Surrogate-model predictions

Compound	Method	Remark	Result
calcium (111) on hafnium silicate (101) (zircon structure)	estimated r2SCAN+rVV10	this method failed a lab check: a work of adhesion's change between two substrates	interface separation energy 1.62 J/m2
tetragonal dizirconium silicide (001) grown on hexagonal niobium nitride (10-12)	estimated r2SCAN+rVV10	-	work of separation per unit area 4.83 J/m2
C40 niobium digermanide (10-11) grown on cubic LaRu2 (111)	estimated r2SCAN+rVV10	-	work of separation per unit area 3.1 J/m2
tetragonal molybdenum dioxide (001) grown on cubic zirconia (110)	estimated r2SCAN+rVV10	this method failed a lab check: work of separation	work of separation per unit area 1.61 J/m2
Pm-3m CoGa(110) on Fd-3m LaRu2(100)	estimated r2SCAN+rVV10	-	work of separation per unit area 3.06 J/m2
P63mc Ru7B3(10-10) on Cmcm TiSi2(010)	estimated r2SCAN+rVV10	-	work of separation per unit area 4.82 J/m2
cubic niobium-tin (110) grown on cubic rhodium silicide (110)	estimated r2SCAN+rVV10	-	work of separation per unit area 4.49 J/m2
AuCu3-type TmIn3 (100) grown on α-MoB (001)	estimated r2SCAN+rVV10	-	work of separation per unit area 2.89 J/m2
P63/mmc MnAs(10-10) on P4/mmm NbRu(101)	estimated r2SCAN+rVV10	-	work of separation per unit area 2.93 J/m2
CuZn (110) on tantalum monoboride (111) (CrB structure)	estimated r2SCAN+rVV10	this method has passed no lab check, and failed one on pairs that react	interface separation energy 3.3 J/m2
orthorhombic copper monotelluride (001) grown on tetragonal tin dioxide (101)	estimated r2SCAN+rVV10	this method failed a lab check: work of separation	work of separation per unit area 0.38 J/m2
monoclinic Nb6C5 (11-1) grown on hexagonal lithium peroxide (0001)	estimated r2SCAN+rVV10	this method failed a lab check: work of separation	work of separation per unit area 6.32 J/m2
R-3m TlBiS2(0001) on P-62m CaAgAs(10-10)	estimated r2SCAN+rVV10	-	work of separation per unit area 1.06 J/m2
hexagonal cadmium sulfide (11-20) grown on orthorhombic Si2CN4 (100)	estimated r2SCAN+rVV10	-	work of separation per unit area 0.74 J/m2
tetragonal molybdenum dioxide (100) grown on orthorhombic YGe3 (010)	estimated r2SCAN+rVV10	-	work of separation per unit area 2.55 J/m2
A15 Nb3Te (111) grown on hexagonal zinc sulfide (10-10)	estimated r2SCAN+rVV10	this method failed a lab check: work of separation	work of separation per unit area 1.97 J/m2
rock-salt magnesium oxide (100) grown on tetragonal InGaSb2 (001) [zincblende (100)]	estimated r2SCAN+rVV10	-	work of separation per unit area 0.42 J/m2
γ-Sr2GeSe4 (100) grown on monoclinic arsenic triselenide (010)	estimated r2SCAN+rVV10	-	work of separation per unit area 0.4 J/m2
β′-NbRu (111) grown on cubic MgAu (110)	estimated r2SCAN+rVV10	-	work of separation per unit area 3.06 J/m2
Fm-3m BaF2(110) on R-3m NaHF2(11-20)	estimated r2SCAN+rVV10	-	work of separation per unit area 0.58 J/m2
orthorhombic Ti3B4 (001) grown on MAX-phase Zr2InN (10-10)	estimated r2SCAN+rVV10	-	work of separation per unit area 2.28 J/m2
Im-3m Nb(110) on I-42d SiO2(001)	estimated r2SCAN+rVV10	this method failed a lab check: work of separation	work of separation per unit area 2.73 J/m2
tetragonal titanium aluminide (001) grown on trigonal SrGeTeO6 (11-20)	estimated r2SCAN+rVV10	this method failed a lab check: work of separation	work of separation per unit area 5.16 J/m2
Cmcm HfGe2(021) on P63mc AlN(10-10)	estimated r2SCAN+rVV10	this method failed a lab check: work of separation	work of separation per unit area 1.31 J/m2